Estimated by a model fitted to DFT

3C-SiC in F-43m, H–Ge complex (Hᵢ–Ge_{Si}) | ML-estimated HSE06 hybrid DFT | binding energy (positive if they attract) (Ge_Si(0) + H_i(+1) → Ge_Si–H_i(+1)): 0.13 eV
LiTaO3 in R3c, Si migration by the interstitial mechanism, rhombohedral, charge +4 | ML-estimated HSE06 hybrid DFT | migration barrier: 2.5 eV
monoclinic HfO2 in P21/c, vacancy of Hf next to interstitial Na | ML-estimated HSE06 hybrid DFT (remark: shallow levels aren't counted) | transition level above valence band (+2/+1): 0.31 eV
AlN, As–As complex (As_{N}–As_{N}) | surrogate HSE06 hybrid DFT (remark: shallow levels aren't counted) | transition level above valence band (+2/+1): 1.8 eV
GaN, Y–S complex (Y_{Ga}–S_{N}) | ML-HSE06 hybrid DFT | binding energy (positive if they attract) (between neutral defects): -0.15 eV
Ge, migration of the Ta_{Ge}–V_{Ge} pair, 1- charge state | surrogate r2SCAN meta-GGA | migration barrier: 1.77 eV
GaAs, N–Se complex (Nᵢ–Se_{As}) | ML-predicted HSE06 hybrid DFT | binding energy (positive if they attract) (Se_As(+1) + N_i(0) → Se_As–N_i(+1)): 0.13 eV
monoclinic ZrO₂, Sn hopping between interstitial positions, 2+ charge state | ML-estimated r2SCAN meta-GGA | migration barrier: 2.28 eV